formula & space group & method & result \\
\hline
PtPTe & Pbca & ML-DFT (r2SCAN) & vibrational free energy (600 K) -151 meV/atom \\
CaGaAu & P63/mmc, hexagonal & ML-DFT (r2SCAN) & interband ε2 (3 eV) 6.3 \\
Cs2NpO2Cl4 & C2/m & ML-r2SCAN+rVV10 shifted to the HSE06 gap & direct absorption at 589 nm 0 per μm \\
NaYBr4 & P2/m & ML-r2SCAN+rVV10 & hole density of states mass 3.1 m_e \\
Cs2Zn(TeO3)2 & R-3m, rhombohedral & ML-r2SCAN shifted to the HSE06 gap & birefringence at 589 nm 0.16 \\
aragonite-type LaBO3(101) on top of cubic PbSe(100) & - & ML-r2SCAN+rVV10 & interface dipole -0.9 eV \\
SrHCl (strontium hydride chloride) & P4/nmm, tetragonal & ML-r2SCAN shifted to the HSE06 gap & Abbe number 36 \\
ErBiPb & F-43m, cubic & ML-DFT (r2SCAN) & reflectance (550 nm) 50 % \\